Machine-learning estimates, not calculations

## hexagonal NiSb(0001) on monoclinic PbTi₃O₇(001)
estimated r²SCAN+rVV10 results
remark: this method failed a lab check: work of separation
work of separation per unit area: 1.82 J/m2

## P-6m2 WC(10-11) on Fm-3m ScS(100)
estimated r²SCAN+rVV10 results
work of separation per unit area: 2.79 J/m2

## cubic Nb₃Sn(110) on fcc Au(111)
estimated r²SCAN+rVV10 results
work of separation per unit area: 4.17 J/m2

## cubic LaS(100) on tetragonal Ti₅Si₄(001)
estimated r²SCAN+rVV10 results
work of separation per unit area: 1.7 J/m2